- Au5TiTe (P4/mmm): ML-DFT-r2SCAN minimum plasma energy ħω_p 2.85 eV
- Hf2Mn6Ni3P9Pd4 (R-3c): ML-DFT-r2SCAN minimum plasma energy ħω_p 1.39 eV
- Sm2RhGe (P2_1/m): ML-DFT-r2SCAN minimum plasma energy ħω_p 1.98 eV
- LaRh6WP3 (P-6m2): ML-DFT-r2SCAN minimum plasma energy ħω_p 2.54 eV
- Sb5Au6Ga (Cmmm): ML-DFT-r2SCAN minimum plasma energy ħω_p 7.56 eV
- Zr7NbMo (R3): ML-DFT-r2SCAN minimum plasma energy ħω_p 2.76 eV
- KLa2NiTe4S2 (I4mm): ML-r2SCAN+rVV10 minimum plasma energy ħω_p 0.12 eV
- YFe4Co2Ge5 (Cmcm): ML-DFT-r2SCAN minimum plasma energy ħω_p 1.58 eV
- Mg7ZnCo8N8 (R3m): ML-DFT-r2SCAN minimum plasma energy ħω_p 0.39 eV
- Ca2Pd4Ga3In (P-4m2): ML-DFT-r2SCAN minimum plasma energy ħω_p 4.10 eV
- Sr2Ga3Si (P63/mmc): ML-DFT-r2SCAN minimum plasma energy ħω_p 2.75 eV
- Zr3AuP (Cmcm): ML-DFT-r2SCAN minimum plasma energy ħω_p 2.31 eV